Rough figures, taken from calculations and perturbed at random

approximate HSE run on wurtzite aluminum nitride, H_i-C_N associate (remark: C_N–H_i(+4) may not be converged) finished: binding energy of the complex for (C_N-H_i)⁴⁺ formed from C_N³⁺ + H_i⁺ (positive means attraction) = 0.1 eV
approximate HSE run on beta-silicon nitride, B_Si-B_Si associate finished: binding energy of the complex for (B_Si-B_Si)²⁻ formed from B_Si⁻ + B_Si⁻ (positive means attraction) = -0.29 eV
approximate HSE run on cubic indium(III) oxide, F_i-Sn_In associate (remark: Sn_In–F_i(+1) is lower with its parts further apart) finished: (0/+) thermodynamic transition level above the valence band edge = 0.14 eV
approximate HSE run on wurtzite GaN [P63mc], C on N's site next to Mn on Ga's site finished: (2-/-) thermodynamic transition level above the valence band edge = 3.3 eV
approximate HSE run on h-BN [P63/mmc], Al on B's site next to N on B's site finished: binding energy of the complex for (Al_B-N_B)⁰ formed from Al_B⁰ + N_B⁰ (positive means attraction) = 0.25 eV
approximate HSE run on 4H-silicon carbide, N_i-F_C associate (remark: F_C–N_i(+2) can rearrange into a lower defect; F_C–N_i can rearrange into a lower defect) finished: (+/2+) thermodynamic transition level above the valence band edge = -0.24 eV
approximate HSE run on HfO2 [Pca21], C on O's site next to Ti on Hf's site (remark: the host may rearrange around C_O–Ti_Hf(+6); C_O–Ti_Hf(+6) may not be converged; the host may rearrange around C_O(+6); C_O(+6) may not be converged) finished: binding energy of the complex for (C_O-Ti_Hf)⁶⁺ formed from C_O⁶⁺ + Ti_Hf⁰ (positive means attraction) = 0.87 eV
approximate HSE run on 2H-molybdenum disulphide, W_Mo-C_S associate finished: (-/0) thermodynamic transition level above the valence band edge = 0.89 eV
approximate HSE run on β-Ga2O3 [C2/m], F on O's site next to Ge on Ga's site finished: binding energy of the complex for (F_O-Ge_Ga)²⁺ formed from F_O⁺ + Ge_Ga⁺ (positive means attraction) = -0.66 eV
approximate HSE run on alpha-quartz SiO2 [P3221], Mg on Si's site next to interstitial K (remark: the host may rearrange around Mg_Si(0)) finished: binding energy of the complex for neutral defects (positive means attraction) = 7.51 eV
approximate HSE run on InGaZnO4 [P2/m], vacancy of Ga next to interstitial H, an ordered alloy (remark: v_Ga can rearrange into a lower defect) finished: binding energy of the complex for (V_Ga-H_i)²⁻ formed from V_Ga³⁻ + H_i⁺ (positive means attraction) = 2.48 eV
approximate HSE run on cubic Sc2O3 [Ia-3], F on O's site next to a vacancy of O finished: (+/2+) thermodynamic transition level above the valence band edge = 3.9 eV
approximate HSE run on α-Al2O3 [R-3c], F on O's site next to a vacancy of O finished: binding energy of the complex for (F_O-V_O)⁰ formed from F_O⁺ + V_O⁻ (positive means attraction) = 1.36 eV
approximate HSE run on cubic diamond (carbon), P_C-N_C associate finished: binding energy of the complex for (N_C-P_C)²⁺ formed from N_C⁺ + P_C⁺ (positive means attraction) = -0.8 eV
approximate HSE run on zircon-type hafnium orthosilicate, La_Hf-F_O associate finished: binding energy of the complex for (F_O-La_Hf)⁰ formed from F_O⁺ + La_Hf⁻ (positive means attraction) = 0.13 eV
approximate HSE run on germanium-I, Si_Ge-N_Ge associate finished: (-/0) thermodynamic transition level above the valence band edge = 0.08 eV
approximate HSE run on zinc-blende gallium(III) arsenide, Te_As-As_Ga associate finished: binding energy of the complex for neutral defects (positive means attraction) = 0.67 eV
approximate r²SCAN run on ordered zinc-blende Si0.5Ge0.5, interstitial Mg (Mg_i) diffusion, q=+2 finished: migration barrier in all three dimensions = 0.75 eV
approximate r²SCAN run on bixbyite yttria, interstitial Co (Co_i) diffusion, q=+1, unpaired electrons: 2 finished: migration barrier in all three dimensions = 0.72 eV
approximate HSE run on cubic cadmium telluride, Na_Cd-Na_Cd associate finished: binding energy of the complex for (Na_Cd-Na_Cd)²⁻ formed from Na_Cd⁻ + Na_Cd⁻ (positive means attraction) = -0.5 eV
approximate r²SCAN run on orthorhombic nickel monosilicide, vacancy-mediated Ga diffusion on the Ni sublattice finished: migration barrier along [0 1 0] = 2.62 eV
approximate HSE run on alpha-calcium fluoride, F_i-Y_Ca associate finished: binding energy of the complex for neutral defects (positive means attraction) = 7.36 eV
approximate HSE run on HfZrO4 [Pc], N on O's site next to a vacancy of O, an ordered alloy (remark: N_O–v_O(+5) may not be converged; a level of N_O–v_O may be missing) finished: (3+/5+) thermodynamic transition level above the valence band edge = 1.37 eV
approximate HSE run on monoclinic ZrO2 [P21/c], F on O's site next to N on O's site finished: binding energy of the complex for Fermi level in the middle of the gap (positive means attraction) = 0.34 eV